Estimates for ideal, clean interfaces

## Li3PO4(101) [Pnma] on top of Sr3Sn2O7(100) [Cmcm]
estimated r²SCAN+rVV10 results
separation work: 0.96 J m-2

## La(0001) [P6_3/mmc] on top of Sc2Si2O7(110) [C2/m]
estimated r²SCAN+rVV10 results
remark: this method failed a lab check: work of separation
separation work: 1.21 J m-2

## OsAs2(010) [Pnnm] on top of BaPdS2(110) [Cmcm]
estimated r²SCAN+rVV10 results
separation work: 0.95 J m-2

## Cu3Au(111) [Pm-3m] on top of ZrO2(100) [P4_2/nmc]
estimated r²SCAN+rVV10 results
remark: this method failed a lab check: work of separation
separation work: 1.03 J m-2

## PdHg(101) [P4/mmm] on top of SrCu2O2(101) [I4_1/amd]
estimated r²SCAN+rVV10 results
remark: this method failed a lab check: work of separation
separation work: 1.02 J m-2

## V3Si(111) [Pm-3n] on top of Y3Ge5(010) [Fdd2]
estimated r²SCAN+rVV10 results
separation work: 3.16 J m-2

## LiPd(10-11) [P-6m2] on top of Co2Si(001) [Pnma]
estimated r²SCAN+rVV10 results
separation work: 3.09 J m-2

## P63/mmc Ta3AlC2(0001) on R-3m GaGeTe(0001)
estimated r²SCAN+rVV10 results
remark: this method failed a lab check: work of separation
separation work: 1.26 J m-2

## NbAs(101) [I4_1md] on top of CsGeI3(11-20) [R3m]
estimated r²SCAN+rVV10 results
remark: this method failed a lab check: work of separation
separation work: 0.64 J m-2

## Im-3m Mo(110) on P21/m HfS3(001)
estimated r²SCAN+rVV10 results
remark: this method failed a lab check: work of separation
separation work: 3.04 J m-2

## film of Ni(001) on SrSnO3(001) (orthorhombic perovskite structure)
estimated r²SCAN+rVV10 results
remark: this method failed a lab check: a work of adhesion's change between two substrates
ideal work of separation (W_sep): 2.3 J m-2

## Pm-3n V3Sb(100) on Pm-3m ScPd3(111)
estimated r²SCAN+rVV10 results
separation work: 3.22 J m-2

## P63/mmc Co(0001) on P6/mmm YSi2(10-10)
estimated r²SCAN+rVV10 results
separation work: 3.22 J m-2

## CuRhO2(01-12) [R-3m] on top of AlSb(100) [F-43m]
estimated r²SCAN+rVV10 results
separation work: 1.73 J m-2

## film of Y(0001) on ZrO2-terminated BaZrO3(001) (cubic perovskite structure)
estimated r²SCAN+rVV10 results
remark: this method failed a lab check: a work of adhesion's change between two substrates
ideal work of separation (W_sep): 1.66 J m-2

## GaAs(100) [F-43m] on top of TmOI(001) [P4/nmm]
estimated r²SCAN+rVV10 results
separation work: 0.38 J m-2